Estimates, from a fitted model

Columns: ML-estimated fundamental band gap [electronvolts]; ML-estimated bulk modulus [GPa]; ML-estimated thermal conductivity [W/(m K)]
WO2.36F0.64: 3.35, 110, 13.8
Rb3Ta2PSe11 (Cc, #9): 1.63, 17, 0.61
LiGdTe2: 1.74, 33, 1.22
NaSm(YS3)2: 2.25, 58, 1.53
Tb(CsTe)3: 2.46, 13, 0.56
Sr0.05Ba0.95ZrO3 (Pnma, #62): 4.96, 150, 4.94
Al0.34Ga0.66As: 1.88, 75, 12.7
Te0.96S0.04: 0.41, 20, 1.40
Tl0.9K0.1ErSe2: 1.54, 41, 0.92
Rb2SnBr0.1Cl5.9: 4.32, 12, 0.87
Cd0.83Zn0.17S (P6_3mc, #186): 2.59, 62, 5.4
C20H17Br0.2Cl0.8N2O4: 2.88, 12, 2.57
Zn0.8Al0.2O: 3.83, 140, 16.3
ScGaO3 (Pnma, #62): 5.18, 200, 6.4
Sn0.8In0.2O2: 3.71, 200, 25.2
Cs2Sn0.99Ga0.01Cl5.99 (Fm-3m, #225): 4.51, 10, 0.81
AlAs0.04Sb0.96: 1.63, 57, 26.5
AgSnPS4: 2.25, 26, 0.62
Sb5I0.4Br0.6O7: 2.81, 33, 1.23
LiCuAsO4: 3.03, 71, 3.80
SrHgGeS4: 3.01, 41, 0.76
Tb1.84Mn0.16O3: 3.32, 150, 3.97
RbYbTe2: 1.65, 32, 1.21
Hg2ZrSe4: 1.23, 38, 0.58